tetragonal Li2CdSnS4 (space group I-4, No. 82) by ML-r²SCAN → ε_elec from r2SCAN 4.6
orthorhombic BaPdP2O7 (space group Pnma, No. 62) by ML-r²SCAN → ε_elec from r2SCAN 3.1
orthorhombic SbAsS3 (space group Pnma, No. 62) by ML-r2SCAN and r2SCAN+rVV10 → high-frequency dielectric constant ε_∞ 11
triclinic Rb2Na2HfTiH12 (space group P1, No. 1) by ML-HSE → high-frequency dielectric constant ε_∞ 3.3
triclinic MgS2O6·6H2O (space group P-1, No. 2) by ML-HSE → high-frequency dielectric constant ε_∞ 2.2
rhombohedral ScAgO2 (space group R-3m, No. 166) by ML-r2SCANh → high-frequency dielectric constant ε_∞ 4.9
hexagonal CaHg4Sb6Te7N6 (space group P63/m, No. 176) by ML-r²SCAN → ε_elec from r2SCAN 15
monoclinic TbAg(C2O4)(SO4)·H2O (space group C2/m, No. 12) by ML-r2SCAN and r2SCAN+rVV10 → high-frequency dielectric constant ε_∞ 2.9
monoclinic Y2CaTe4 (space group C2/m, No. 12) by ML-HSE → high-frequency dielectric constant ε_∞ 6.8
NbKrF7 (space group P21/c) by ML-r²SCAN → ε_elec from r2SCAN 2.3
In2SbSe2 (space group P-3m1) by ML-r²SCAN → ε_elec from r2SCAN 9
monoclinic Sn3(AsO4)2 (space group P21/c, No. 14) by ML-HSE → high-frequency dielectric constant ε_∞ 3.6